Estimates for ideal, clean interfaces

1. Ti$_{8}$C$_{5}$(01$\bar{1}$2) (R$\bar{3}$m)/LiI(100) (Fm$\bar{3}$m) stack: ML-estimated r2SCAN+rVV10 (remark: this method failed a lab check: work of separation) work of separation 0.55 J/m²
2. TaN(11$\bar{2}$0) (P$\bar{6}$m2)/TiSi(110) (Pnma) stack: ML-estimated r2SCAN+rVV10 work of separation 3.25 J/m²
3. TbZn(110) (Pm$\bar{3}$m)/K$_{2}$PtS$_{2}$(011) (Immm) stack: ML-estimated r2SCAN+rVV10 (remark: this method failed a lab check: work of separation) work of separation 0.97 J/m²
4. C(0001) (P6$_{3}$/mmc)/Th$_{2}$N$_{2}$Te(102) (I4/mmm) stack: ML-estimated r2SCAN+rVV10 (remark: this method failed a lab check: work of separation) work of separation 0.39 J/m²
5. LaRhO$_{3}$(110) (Pnma)/Mg$_{2}$PN$_{3}$(100) (Cmc2$_{1}$) stack: ML-estimated r2SCAN+rVV10 work of separation 2.17 J/m²
6. Fe$_{4}$N(110) (Pm$\bar{3}$m)/BaPdS$_{2}$(110) (Cmcm) stack: ML-estimated r2SCAN+rVV10 (remark: this method failed a lab check: work of separation) work of separation 1.59 J/m²
7. Be(0001)/CdF$_{2}$(110): ML-estimated r2SCAN+rVV10 (remark: this method failed a lab check: a work of adhesion's change between two substrates) work of separation 1.3 J/m²
8. Sr$_{2}$TiO$_{4}$(001) (I4/mmm)/ZnAl$_{2}$Se$_{4}$(100) (I$\bar{4}$) stack: ML-estimated r2SCAN+rVV10 work of separation 0.3 J/m²
9. Fm-3m Al(111) on Fm-3m CsF(100): ML-estimated r2SCAN+rVV10 (remark: this method failed a lab check: work of separation) work of separation 0.25 J/m²
10. GaN(10$\bar{1}$0) (P6$_{3}$mc)/SnO(001) (P4/nmm) stack: ML-estimated r2SCAN+rVV10 work of separation 0.56 J/m²
11. VIr$_{3}$(110) (Pm$\bar{3}$m)/YB$_{12}$(110) (Fm$\bar{3}$m) stack: ML-estimated r2SCAN+rVV10 work of separation 4.85 J/m²
12. Pd$_{3}$Te$_{2}$(010) (Cmcm)/YPt$_{2}$(111) (Fd$\bar{3}$m) stack: ML-estimated r2SCAN+rVV10 work of separation 2.97 J/m²
13. Cmcm YGe3(010) on I-42d ZnSiAs2(110): ML-estimated r2SCAN+rVV10 (remark: this method failed a lab check: work of separation) work of separation 1.71 J/m²
14. W(100) (Im$\bar{3}$m)/Ti(0001) (P6$_{3}$/mmc) stack: ML-estimated r2SCAN+rVV10 work of separation 5.64 J/m²
15. Fe$_{3}$C(010) (Pnma)/Cu$_{2}$ZnGeSe$_{4}$(101) (I$\bar{4}$2m) stack: ML-estimated r2SCAN+rVV10 (remark: this method failed a lab check: work of separation) work of separation 2.76 J/m²
16. Fm-3m Ir(100) on Ibam SiSe2(010): ML-estimated r2SCAN+rVV10 (remark: this method failed a lab check: work of separation) work of separation 2.39 J/m²
17. Zr$_{3}$O(10$\bar{1}$1) (R$\bar{3}$c)/CoGe(100) (C2/m) stack: ML-estimated r2SCAN+rVV10 work of separation 3.69 J/m²
18. Ir(100) (Fm$\bar{3}$m)/BP(110) (F$\bar{4}$3m) stack: ML-estimated r2SCAN+rVV10 (remark: this method failed a lab check: work of separation) work of separation 4.73 J/m²
19. Ru$_{7}$B$_{3}$(10$\bar{1}$0) (P6$_{3}$mc)/RbBr(100) (Fm$\bar{3}$m) stack: ML-estimated r2SCAN+rVV10 (remark: this method failed a lab check: work of separation) work of separation 0.78 J/m²
20. BaMoO$_{3}$(111) (Pm$\bar{3}$m)/V(100) (Im$\bar{3}$m) stack: ML-estimated r2SCAN+rVV10 work of separation 3.29 J/m²
21. SrTl(110) (Pm$\bar{3}$m)/BAs(110) (F$\bar{4}$3m) stack: ML-estimated r2SCAN+rVV10 (remark: this method failed a lab check: work of separation) work of separation 1.37 J/m²
22. ScAlO$_{3}$(110) (Pnma)/InF$_{3}$(0001) (R$\bar{3}$c) stack: ML-estimated r2SCAN+rVV10 work of separation 1.51 J/m²
23. SiO$_{2}$(100) (I$\bar{4}$2d)/Sr$_{3}$GeO(100) (Pnma) stack: ML-estimated r2SCAN+rVV10 work of separation 2.65 J/m²
24. Rb$_{2}$PtS$_{2}$(001) (Immm)/ZrO$_{2}$(111) (Fm$\bar{3}$m) stack: ML-estimated r2SCAN+rVV10 work of separation 0.45 J/m²